Neural-network predictions for materials that may not exist (not first-principles results).

Formula; Symmetry; System; Theory; Remark; Result
ZnSiSbP; Cc; -; ML-r²SCAN; -; mean lattice thermal conductivity with one isotope of each element at 300 K by the Boltzmann equation in r2SCAN 19.7 W/(m K)
Na₁₅Mg₄Al₇Sn₄O₃₀; C2; -; ML-r²SCAN; -; shear modulus 81 GPa
a-(CaO)₀.₆₀₇(HfO₂)₀.₂₇(Al₂O₃)₀.₁₂₄; -; -; ML-r²SCAN; a learned potential made the glass; static dielectric constant 13.5
Co4Ga; P-1; (01-1) surface; ML-RPBE; -; work function 4.62 eV
CaLaPd6; P4/mmm; (001) surface; ML-r²SCAN; -; surface energy 1.26 J/m²
SrPaO2N; I4/mcm; -; ML-r²SCAN; without LO-TO splitting; highest zone-center phonon 717 cm⁻¹
amorphous Ni58Mg42 oxynitride with 50% N; -; -; ML-r2SCAN+rVV10; a learned potential made the glass; density 4.43 g/cm³
tetragonal ZrO₂(001) on top of K₂HgO₂(110); -; -; ML-r2SCAN+rVV10 with HSE06 band edges; -; valence offset (film less substrate) -0.87 eV